These notes report only estimates from a machine-learned model of what the named methods would give, not calculations or measurements. Some random noise has been added.

Modelling the S_i defect at the plane of contact between YRh5 (relaxed from COD 1523668) and Si(110) (remark: an idealized interface) with ML-predicted DFT-r2SCAN, one finds that the dopant segregation energy (positive if the dopant prefers the semiconductor interior to every interface site) is -2.7 eV.
The ML-predicted r2SCAN+rVV10 result for the relaxed film-substrate work of separation of the Re(0001)-on-X1 oxyorthosilicate-structured La2SiO5(-101) interface carrying 11.0 atoms of Cl per square nanometre (remark: this method failed a lab check: a work of adhesion's change between two substrates) is 0.7 J/m^2.
What does ML-predicted DFT-HSE06 give for the binding energy E_b (neutral defects, energy cost of separating the pair) of a Va_{N}-Clᵢ pair in wurtzite AlN? about 9.6 eV.
The dopant segregation energy obtained with ML-predicted DFT-r2SCAN for the Se-on-Si substitution at the junction of Ba and Si(100) (remark: an idealized interface) is -1.9 eV.
This section concerns the Ru(0001)/γ-LiAlO2-structured LiAlO2(100) stack with 5.2 Cl atoms per square nanometre between the layers (remark: not checked against measurements), whose relaxed separation work in ML-predicted DFT-r2SCAN is about 0.2 J/m^2.
This section concerns interstitial Cr located at the SiGe(110)/CuAl boundary (remark: an idealized interface), whose dopant segregation energy in ML-predicted DFT-r2SCAN is -2.6 eV.
According to ML-predicted DFT-HSE06, the pairing energy (> 0 is attractive) for neutral defects for the Zn_i–Ru_Al complex in rhombohedral LaAlO3 equals 1.4 eV.
The ML-predicted DFT-r2SCAN value of the relaxed separation work for a layer of Ni(111) on a substrate of fluorite-structured BaF2(111) with 1.2e15 atoms/cm² of C sandwiched between them (remark: not checked against measurements) is about 0.35 J/m^2.
If you need the E_bind (neutral defects, positive if bound) for F on Sb's site next to interstitial Ru in zinc-blende GaSb (F-43m), ML-predicted DFT-HSE06 gives 1.90 eV.
If you need the pairing energy (positive means attraction) for neutral pair from neutral constituents for a defect pair of an interstitial Pd atom and substitutional N on the Si site in zinc-blende Si₀.₅Ge₀.₅ (ordered arrangement of the alloy atoms), ML-predicted DFT-HSE06 gives 0.8 eV.
With the ML-predicted DFT-HSE06 functional, the binding energy (positive if they attract) (between neutral defects) for a Pt–W defect pair (Pt_Si–W_Si) in Si works out to 0.6 eV.
Result for B on Ti's site next to vanadium on Ti's site in tetragonal SrTiO3 (I4/mcm), ML-predicted DFT-HSE06 level, E_bind (neutral pair from neutral constituents, energy cost of separating the pair): 3.04 eV.
In ML-predicted DFT-HSE06, the binding energy (positive if they attract) (between neutral defects) associated with Li replacing Zn paired with an interstitial Ta atom (Li_Zn–Ta_i) in zincblende TeZn is 2.58 eV.
With exchange and correlation described by ML-predicted DFT-HSE06, the binding energy (positive if they attract) (between neutral defects) for a Si atom occupying a N lattice site complexed with a Mn interstitial defect in c-boron nitride is 4.3 eV.
In this work, the E_bind (neutral defects, energy released on pairing) for a nearest-neighbor As_O–N_O pair in cuprite (red copper oxide) at the ML-predicted DFT-HSE06 level is -0.04 eV.
In the ML-predicted DFT-HSE06 description of Va_Si–Feᵢ in zinc-blende silicon carbide, the binding energy Eb (neutral pair from neutral constituents, energy released on pairing) is about 7.5 eV.
The minimum segregation energy (interface minus semiconductor interior, at the most favourable site) obtained with ML-predicted DFT-r2SCAN for the Ti_i defect at the plane of contact between Yb (fcc) and Si(110) (remark: an idealized interface) is -1.25 eV.
Q: What is the ML-predicted DFT-HSE06 binding energy Eb for neutral pair from neutral constituents (> 0 is attractive) for interstitial Cu next to interstitial Ti in rutile SnO2 (P42/mnm)? A: 0.7 eV.
